Sb(0001)/YSi(010) by ML-r2SCAN+rVV10 (remark: this method failed a lab check) => separation work 1.24 J m⁻²
TaAgMoRu (No. 99) by ML-DFT (r2SCAN) => plasma frequency 3.62 eV
RaCoF6 (No. 12) by ML-r2SCAN+U+rVV10 => hole effective mass 6.1 m0
RbC6O3NH2Cl2 (No. 2), Rb_i diffusion, ion charge: 1, path: the easiest by ML-r2SCAN+rVV10 on a learned potential's paths => activation energy for migration 0.47 eV
P63/mmc Zn(0001) on R-3m PtCoO2(0001) by ML-r2SCAN+rVV10 (remark: this method failed a lab check) => ideal work of separation (W_sep) 4.67 J m⁻²
amorphous SiMgAlSrOxNy (Si:Mg:Al:Sr = 62:15:14:9, O:N = 50:50) by ML-DFT (r2SCAN) (remark: a learned potential made the glass) => zero-frequency dielectric constant 8.7
tetragonal ErPO4, Cl dopant on an O site, optimal growth conditions for forming the defect by ML-r2SCAN with HSE06 band edges (remark: further charges may be stable) => defect formation energy with EF halfway between the VBM and CBM 3.15 eV
Pm-3m AuZn(100) on P-3c1 Mg4Nb2O9(0001) by ML-r2SCAN+rVV10 with HSE06 band edges (remark: this method failed a lab check) => electron injection barrier 0.98 eV
amorphous Al0.8Y0.2O1.5 on monolayer WSe2 by ML-r2SCAN with hybrid band edges (remark: a learned potential made the glass; this method failed a lab check) => ΔEc (Al0.8Y0.2O1.5 relative to WSe2) 1.67 eV
Ca5In2Sb6 (No. 55) by ML-r2SCAN+rVV10, quasi-harmonic to first order => mean linear thermal expansion coefficient at 300 K from r2SCAN 14.4 ppm/K
MgAl2SiAs4 (No. 121) by ML-G0W0 with spin-orbit coupling => estimated VBM–CBM gap 2.26 eV
Cd2BeTe3 (No. 169) by ML-r2SCAN+rVV10 (remark: without LO-TO splitting) => highest phonon wavenumber at q = 0 (without LO–TO splitting) 458 cm^-1